These calculated values have been blurred a little, so none is exact

With approximate DFT-HSE06, we obtain for F substituting for O adjacent to a N monovacancy in Si₂N₂O (space group Cmc2₁) (remark: F_O–v_N can rearrange into a lower defect) an ε(-/2-) − Ev of 4.79 eV.
With approximate DFT-r2SCAN, we obtain for migration of the Fe_Al–V_Al pair in aluminum oxide (Al₂O₃) (space group C2/m) (θ-phase, q = -3, unpaired electrons: 5) a migration barrier Em in the [0 1 0] direction of 2.91 eV.
With approximate DFT-HSE06, we obtain for S substituting for O adjacent to W substituting for Hf in baddeleyite-type HfO₂ (remark: a level of S_O–W_Hf may be missing) an Ec − ε(+/0) of 2.36 eV.
Calculations on a H interstitial adjacent to an O interstitial in 4H-SiC with approximate DFT-HSE06 (remark: at or just beyond a band edge in HSE06) yield an ε(-/3-) − Ev of 2.69 eV.
With approximate DFT-HSE06, we obtain for K on Sn's site next to Na on Sn's site in alpha-SnO (space group P4/nmm) an association energy for (K_Sn–Na_Sn)²⁻ from K_Sn⁻ + Na_Sn⁻ (> 0 is attractive) of -0.08 eV.
With approximate DFT-HSE06, we obtain for B substituting for Al adjacent to Mg substituting for Al in wurtzite AlN an association energy for EF at the VBM (> 0 is attractive) of 0.32 eV.
With approximate DFT-HSE06, we obtain for diffusion of interstitial Au in tungsten sulfide (WS₂) (space group P6₃/mmc) (bulk 2H, q = +1) (remark: r2SCAN's barrier changed by -0.10 eV from the smaller supercell to the larger, so it may not be converged in the cell's size) a migration energy for two-dimensional diffusion in the (0 0 1) plane of 0.23 eV.
Calculations on Li substituting for Zn adjacent to an In monovacancy in indium gallium zinc oxide (InGaZnO₄) (space group P2/m) (an ordered alloy) with approximate DFT-HSE06 (remark: Li_Zn–v_In(-4) may not be converged; Li_Zn–v_In can rearrange into a lower defect) yield an association energy for (Li_Zn–V_In)⁴⁻ from Li_Zn⁻ + V_In³⁻ (> 0 is attractive) of -1.07 eV.
Calculations on Mg on Hf's site next to interstitial H in HfZrO4 (space group Pc) (an ordered alloy) with approximate DFT-HSE06 (remark: the host may rearrange around Mg_Hf–H_i(+1); the host may rearrange around Mg_Hf(0)) yield an association energy for (Mg_Hf–Hᵢ)⁺ from Mg_Hf⁰ + Hᵢ⁺ (> 0 is attractive) of 0.73 eV.
Calculations on Si migration by the interstitial mechanism in CdTe (space group F-43m) (zinc-blende, charge +2) with approximate DFT-r2SCAN yield a migration energy (Em) for three-dimensional transport of 0.76 eV.
With approximate DFT-HSE06, we obtain for C substituting for Ga adjacent to Si substituting for Ga in wurtzite GaN an association energy for EF at the VBM (> 0 is attractive) of -0.07 eV.
Calculations on Al on B's site next to Mg on B's site in h-BN (space group P63/mmc) with approximate DFT-HSE06 (remark: Al_B–Mg_B(-1) is lower with its parts further apart) yield an association energy for EF at midgap (> 0 is attractive) of 1 eV.